Surrogate-model predictions

P-31c Ti6O(10-10) on Pnma Ca2Si(001); ML-r2SCAN+rVV10 (remark: this method failed a lab check: work of separation); work of separation 1.91 J/m^2
cubic ZrO2 (110) on top of orthorhombic P2O5 (100); ML-r2SCAN+rVV10; work of separation 0.54 J/m^2
Pt3Sn (111)/TiSi2 (111) (C49 type) interface; ML-r2SCAN+rVV10 (remark: this method has passed no lab check, and failed one on pairs that react); work of separation 3 J/m^2
orthorhombic PbCl2 (100) on top of cubic CaS (100); ML-r2SCAN+rVV10; work of separation 0.61 J/m^2
WC-type MoP (10-10) on top of tetragonal Ba2ZnN2 (001); ML-r2SCAN+rVV10 (remark: this method failed a lab check: work of separation); work of separation 1.23 J/m^2
tetragonal MnGa (001) on top of cubic PbTiO3 (100); ML-r2SCAN+rVV10 (remark: this method failed a lab check: work of separation); work of separation 2.49 J/m^2
monoclinic Ta6S (10-1) on top of rutile IrO2 (100); ML-r2SCAN+rVV10; work of separation 5.41 J/m^2
hexagonal LaGa2 (10-12) on top of CsCl-type TbZn (111); ML-r2SCAN+rVV10; work of separation 2.37 J/m^2